tetragonal TlAtBr [I4/mmm, No. 139], carriers: electrons
functional: ML-HSE06 with spin-orbit coupling where it matters, over all directions
me*: 0.5 m_0

rhombohedral ScIn2AlO6 [R3, No. 146]
functional: ML-DFT-r2SCAN
bulk modulus B0: 189 GPa

tetragonal LaNdNiSi2 [I-4m2, No. 119]
functional: ML-DFT-r2SCAN
remark: 4f levels left out
estimated band gap: 0.0 eV

R-3m KNdTe2(0001) on R-3m Bi2Te3(0001)
functional: ML-r2SCAN+rVV10
remark: this method failed a lab check
W_sep: 0.2 J/m²

a-Si27.9Sc6.5O65.6
functional: an ML model of a learned potential
mass density: 2.4 g/cm^3

a-Hf17.7La14.3Sr5.6O62.4
functional: ML-r2SCAN+rVV10
remark: a learned potential made the glass
energy of formation ΔEf: -3.7 eV atom⁻¹

orthorhombic Y2In4Cu7Pt5(001) surface [Imm2, No. 44]
functional: ML-DFT-r2SCAN
specific surface energy: 1.3 J/m²

monoclinic W9Cr3Th8 [C2/m, No. 12]
functional: ML-DFT-r2SCAN
ħω_p: 2.1 eV

orthorhombic Fr2AuIn [Cmcm, No. 63], Fr vacancy (V_Fr) diffusion, ion charge: 1, path: the easiest
functional: ML-HSE06 on a learned potential's paths
migration barrier Em: 0.2 eV

NiAl(110) deposited on Ta2O5(110)
functional: ML-r2SCAN+rVV10 with HSE06 band edges
n-type SBH: 1.4 eV

amorphous Si50B50
functional: ML-DFT-r2SCAN
remark: a learned potential made the glass
mass density: 4.3 g/cm^3

B1 cerium phosphide
functional: ML-DFT-r2SCAN
ħω_p: 1.8 eV